# Values estimated by a neural network for real and hypothetical materials (not first-principles results)

CoSi2–ZnO (10-10) interface | ML-r2SCAN with HSE06 band edges (remark: this method failed a lab check) | electron barrier -0.2 eV
glassy Te0.47Se0.26Si0.19Ge0.08 | ML-hybrid DFT (HSE06) (remark: a learned potential made the glass) | predicted gap without tail states 1.8 eV
CsCl-type ThTe (110)/rhombohedral RbSmO2 (10-14) interface | ML-r2SCAN+rVV10 with HSE06 band edges (remark: this method failed a lab check; 4f levels left out) | electron barrier 0.4 eV
CaAgAs [Pnma] | ML-DFT (r2SCAN) | bulk modulus 67 GPa